Estimates for ideal, clean interfaces

orthorhombic SRO(010) deposited on orthorhombic iron diphosphide (101)
functional: ML-r2SCAN+rVV10
remark: this method failed a lab check: work of separation
work of separation: 3.03 J/m²

Cmcm BaPd(010) on P-43m Cu3NbS4(110)
functional: ML-r2SCAN+rVV10
remark: this method failed a lab check: work of separation
work of separation: 1.34 J/m²

cubic yttrium phosphide (100) deposited on hexagonal titanium diboride (101̄1)
functional: ML-r2SCAN+rVV10
work of separation: 2.21 J/m²

bcc molybdenum(100) deposited on rhombohedral bismuth selenide (0001)
functional: ML-r2SCAN+rVV10
remark: this method failed a lab check: work of separation
work of separation: 2.65 J/m²

scheelite-type YLF(112) covered by ruthenium(0001)
functional: ML-r2SCAN+rVV10
remark: this method failed a lab check: a work of adhesion's change between two substrates
work of separation: 0.63 J/m²

P63/mmc PdTe(0001) on Fm-3m Ir(110)
functional: ML-r2SCAN+rVV10
work of separation: 3.54 J/m²

tetragonal indium bismuthide (001) deposited on orthorhombic dicalcium germanide (001)
functional: ML-r2SCAN+rVV10
remark: this method failed a lab check: work of separation
work of separation: 0.97 J/m²

antifluorite dirhodium phosphide (111) deposited on tetragonal Ca₂ZnN₂(110)
functional: ML-r2SCAN+rVV10
remark: this method failed a lab check: work of separation
work of separation: 1.77 J/m²

Ag(111) on N-ended Ti3AlN(001) (antiperovskite structure)
functional: ML-r2SCAN+rVV10
remark: this method has passed no lab check, and failed one on pairs that react
work of separation: 1.96 J/m²

P63/mmc Zn(0001) on Pnma BeAl2O4(010)
functional: ML-r2SCAN+rVV10
remark: this method failed a lab check: work of separation
work of separation: 0.82 J/m²

orthorhombic titanium digermanide (111) deposited on monoclinic gallium oxide (100)
functional: ML-r2SCAN+rVV10
remark: this method failed a lab check: work of separation
work of separation: 0.43 J/m²

perovskite Ti₃AlC(110) deposited on fcc silver(110)
functional: ML-r2SCAN+rVV10
work of separation: 3.88 J/m²